Values estimated by a neural network for real and hypothetical materials (not simulated directly):

## Ti4Ta2Rh5 (Ibam)
ML-r2SCAN meta-GGA results
plasma frequency: 2.90 eV

## TaCrGa4O6 (Imm2)
ML-r2SCAN meta-GGA results
plasma energy ħω_p (r2SCAN): 2.77 eV

## Zr9C (P6_322)
ML-r2SCAN meta-GGA results
plasma energy ħω_p (r2SCAN): 2.18 eV

## Mg4PdGa (C2/c)
ML-r2SCAN meta-GGA results
plasma frequency: 4.69 eV

## Ca4Y3BS4 (Cmmm)
ML-r2SCAN+rVV10 results
plasma frequency: 2.41 eV

## MnRh3Sb4 (P2/m)
ML-r2SCAN+rVV10 results
plasma frequency: 4.15 eV

## Hf7Zr2SbRu4Rh (Pnma)
ML-r2SCAN meta-GGA results
plasma frequency: 2.31 eV

## Sr2Pt4Ge3P (Pm)
ML-r2SCAN meta-GGA results
plasma frequency: 4.25 eV

## Hf7Sc21MnN25 (P4_332)
ML-r2SCAN meta-GGA results
plasma frequency: 2.79 eV

## Al4Ga4CuRh7 (Cmmm)
ML-r2SCAN meta-GGA results
plasma frequency: 4.35 eV

## Mg2Pt9Ga (P4/mmm)
ML-r2SCAN, from the Fermi surface results
mean plasma frequency: 5.02 eV

## RuRhPt2 (I-4m2)
ML-r2SCAN meta-GGA results
plasma frequency: 6.75 eV

## NiFeTh3N5 (P1)
ML-r2SCAN+rVV10 results
plasma frequency: 1.12 eV

## Mn2Ni7Te3Se2 (P6/mmm)
ML-r2SCAN meta-GGA results
plasma frequency: 2.84 eV

## HfTa3Al2As2 (P3m1)
ML-r2SCAN meta-GGA results
plasma frequency: 3.39 eV

## NiPd3Mg12 (R-3)
ML-r2SCAN+rVV10 results
plasma frequency: 5.39 eV

## Ba2CuZn (P6_3/mmc)
ML-r2SCAN meta-GGA results
plasma frequency: 3.08 eV

## La4BiSb2Te (I4mm)
ML-r2SCAN+rVV10 results
plasma frequency: 2.91 eV

## Zr2RuSi2 (P4/mbm)
ML-r2SCAN meta-GGA results
plasma frequency: 2.60 eV

## Sc3Hf4N8 (C2/m)
ML-r2SCAN+rVV10 results
plasma frequency: 3.81 eV

## Am6Ag2S (P2_1/c)
ML-r2SCAN meta-GGA results
plasma frequency: 1.36 eV

## Pd8GaAl2 (C2/m)
ML-r2SCAN meta-GGA results
plasma frequency: 4.96 eV

## Pd4GaAl3 (R3)
ML-r2SCAN meta-GGA results
plasma frequency: 4.55 eV

## Ti4CoNi3 (Pmma)
ML-r2SCAN meta-GGA results
plasma frequency: 3.23 eV